Approximate values: calculated results with some random noise added.

Property: segregation energy from bulk AlAs; system: the AlAs/GaAs(001) heterojunction with an interfacial H interstitial (1.56×10¹⁴ per cm²) (remark: a nearly equal site gives another shift); approximate HSE06 value: about -0.05 eV.
Entry for N substituting for As or P at the In₀.₅Al₀.₅As/InP(001) interface (1.43×10¹⁴ per cm²): approximate r²SCAN segregation energy from bulk In₀.₅Al₀.₅As = 0.20 eV.
The approximate HSE06 number for the E(impurity at interface) − E(impurity in bulk Si) of the GaP/Si(001) heterojunction with S replacing an interfacial Si atom (1.69×10¹⁴ per cm²) is -0.4 eV.
The value we adopt for the approximate HSE06 segregation energy from bulk InP of N substituting for As or P at the In₀.₅Al₀.₅As/InP(001) interface (1.43×10¹⁴ per cm²) is about -0.32 eV.
Here the E(impurity at interface) − E(impurity in bulk Ge) for the Na interstitial at the interface between Ge and the Si(110) substrate (1.59×10¹⁴ per cm²) is given by approximate r²SCAN as -0.01 eV.
Approximate HSE06 E(impurity at interface) − E(impurity in bulk Si) for the Cu interstitial at the interface between Ge and the Si(110) substrate (1.59×10¹⁴ per cm²) (remark: another sort of site lies lower): 0.09 eV.
As for Cu as an interstitial at the interface of In0.25Ga0.75As on GaAs(001) (1.56×10¹⁴ per cm²), the segregation energy from bulk GaAs with approximate r²SCAN comes out at -0.08 eV.
In this work, the segregation energy from bulk GaN for Mn in place of Al or Ga at the interface of AlN on GaN(0001) (2.85×10¹⁴ per cm²) (remark: a nearly equal site gives another shift) at the approximate r²SCAN level is about 0.02 eV.
The approximate r²SCAN value of the E(impurity at interface) − E(impurity in bulk Si) for Be replacing Ge or Si at the interface between Ge and the Si(111) substrate (1.95×10¹⁴ per cm²) is -1.2 eV.
Checked the approximate r²SCAN E(impurity at interface) − E(impurity in bulk Ge) for Bi replacing Ge or Si at the interface between Ge and the Si(110) substrate (1.59×10¹⁴ per cm²) and got 0.09 eV.
In the approximate r²SCAN description of B_Ge or B_Si at the Si₀.₅Ge₀.₅/Si(001) interface (1.69×10¹⁴ per cm²) (remark: the alloy is an ordered stand-in), the E(impurity at interface) − E(impurity in bulk Si) is about -0.19 eV.
The short answer is that the approximate r²SCAN segregation energy from bulk In₀.₅Al₀.₅As for Bi substituting for As at the In₀.₅Al₀.₅As/In₀.₅Ga₀.₅As(001) heterointerface (0.72×10¹⁴ per cm²) is -0.2 eV.
The entry for S in place of As at the interface of In0.5Al0.5As on In0.5Ga0.5As(001) (1.44×10¹⁴ per cm²) records the approximate HSE06 segregation energy from bulk In₀.₅Ga₀.₅As as about 0.00 eV.
With the approximate r²SCAN functional, the E(impurity at interface) − E(impurity in bulk Ge) for interstitial sodium at the interface of GaAs grown on (001)-oriented germanium (1.55×10¹⁴ per cm²) works out to about -0.02 eV.
We consider Se substituting for As at the In₀.₅Al₀.₅As/In₀.₅Ga₀.₅As(001) heterointerface (0.72×10¹⁴ per cm²), for which the approximate r²SCAN segregation energy from bulk In₀.₅Ga₀.₅As is about 0.09 eV.
